Surrogate-model predictions

ML-DFT (r2SCAN) gives diffusion of interstitial Zr in elemental silicon (Si) (net charge 0) a migration barrier of 2.22 eV. ML-predicted hybrid DFT (HSE06) gives the S-In pair (SO–InY) in cubic yttrium(III) oxide in Ia-3 (remark: shallow levels aren't counted) an E(2+/0) - E_VBM of 1.71 eV. surrogate hybrid DFT (HSE06) gives the H-B pair (H_i–B_C) in cubic diamond (carbon) a binding energy (energy released on pairing) for Fermi energy at mid-gap of 0.96 eV. ML-predicted hybrid DFT (HSE06) gives W on B's site next to Y on B's site in BN in F-43m a binding energy (energy released on pairing) for W_B^••• + Y_B^× -> (W_B-Y_B)^••• of 0.49 eV.